Surrogate-model predictions

Fm-3m NaI(100) on Fm-3m LaP(100) by ML-r²SCAN+rVV10 → W_sep 0.29 J/m2
film of spinel ZnRh2O4(100) on cubic HfPdSn(110) by ML-r²SCAN+rVV10 → W_sep 3.36 J/m2
Cmc21 Si2N2O(110) on R-3m MgCN2(01-12) by ML-r²SCAN+rVV10 → W_sep 1.32 J/m2
Pm-3m CuAu3(110) on P6/mmm YGa2(10-11) by ML-r²SCAN+rVV10 → W_sep 2.7 J/m2
K(110) on a fluorite-structured CeO2(111) substrate by ML-r²SCAN+rVV10 (remark: this method failed a lab check: a work of adhesion's change between two substrates) → W_sep 1.03 J/m2
film of monoclinic TaAs2(20-1) on trigonal Sm2O2S(0001) by ML-r²SCAN+rVV10 (remark: this method failed a lab check: work of separation) → W_sep 0.97 J/m2
film of cubic ScPt3(110) on hexagonal Ru(10-11) by ML-r²SCAN+rVV10 → W_sep 4.44 J/m2
R32 Ni3S2(10-11) on Pm-3m MgAu(111) by ML-r²SCAN+rVV10 → W_sep 1.65 J/m2
film of cubic LaNi2(100) on orthorhombic Cu2SnTe3(010) by ML-r²SCAN+rVV10 → W_sep 2.37 J/m2
film of tetragonal Nb4O5(101) on wurtz-stannite AgCd2GaS4(010) by ML-r²SCAN+rVV10 (remark: this method failed a lab check: work of separation) → W_sep 1.53 J/m2
Fm-3m NiSi2(111) on R-3m NaHoS2(0001) by ML-r²SCAN+rVV10 (remark: this method failed a lab check: work of separation) → W_sep 0.4 J/m2
film of B2 SmRh(110) on tetragonal Fe2B(001) by ML-r²SCAN+rVV10 → W_sep 3.59 J/m2